A fitted model's guesses for real and hypothetical materials:

Crystal	Space group	Functional	Remark	Result
ZrCo6As4	P-6m2	ML-r²SCAN	-	incompressibility 175 GPa
amorphous SnO2 on InAs	-	ML-r2SCAN with hybrid band edges	a learned potential made the glass; this method failed a lab check	E_c(SnO2) - E_c(InAs) 0.10 eV
Ba1 Rh1 Zn3	Imma	ML-r²SCAN	-	Drude plasma frequency 3.41 eV
ScTa3Re21W7C18	Cc	ML-r²SCAN	-	incompressibility 360 GPa